Estimated by a model fitted to DFT

ML-predicted r2SCAN+rVV10 predicts that a Pm-3m TiTc (110)/Pnma Co2Si (101) junction has a work of separation (WoS) of 5 J/m^2.
ML-predicted r2SCAN+rVV10 predicts that a P-3m1 Ta2C (0001)/P63/mcm Zr5Al3C (0001) junction has a work of separation (WoS) of 4.4 J/m^2.
ML-predicted r2SCAN+rVV10 gives the CaMoO4 (001)/Al (001) interface (remark: this method failed a lab check: a work of adhesion's change between two substrates) an interfacial cleavage energy of 0.9 J/m^2.
ML-predicted r2SCAN+rVV10 gives an I4/mmm TiAl3 (001)/I4/m Ba2CaWO6 (110) junction (remark: this method failed a lab check: work of separation) a work of separation (WoS) of 1.4 J/m^2.
ML-predicted r2SCAN+rVV10 predicts that a Fm-3m Pd (110)/Pm-3m SrMg (100) junction has a work of separation (WoS) of 3.8 J/m^2.
ML-predicted r2SCAN+rVV10 predicts that a Fm-3m Cu (100)/C2/m Zn2V2O7 (110) junction (remark: this method failed a lab check: work of separation) has a work of separation (WoS) of 1.2 J/m^2.
ML-predicted r2SCAN+rVV10 predicts that P4/mmm MnPd(001) on Pnma LaAsTe(001) (remark: this method failed a lab check: work of separation) has a work of separation (WoS) of 1.8 J/m^2.
ML-predicted r2SCAN+rVV10 gives a P4/nmm HfSiS (001)/Pm-3m Na3OCl (110) junction (remark: this method failed a lab check: work of separation) a work of separation (WoS) of 0.3 J/m^2.
ML-predicted r2SCAN+rVV10 gives Fm-3m CoSi2(110) on I-42d CuInS2(110) (remark: this method failed a lab check: work of separation) a work of separation (WoS) of 1.7 J/m^2.
ML-predicted r2SCAN+rVV10 predicts that a R3m BaTiO3 (11-20)/Pnma NdRhO3 (001) junction has a work of separation (WoS) of 2.5 J/m^2.
ML-predicted r2SCAN+rVV10 predicts that a Pm-3m Po (100)/Pm-3m Cu3Au (110) junction has a work of separation (WoS) of 1.5 J/m^2.
ML-predicted r2SCAN+rVV10 gives a C2/m NbSb2 (20-1)/P4/nmm LaSF (001) junction (remark: this method failed a lab check: work of separation) a work of separation (WoS) of 0.5 J/m^2.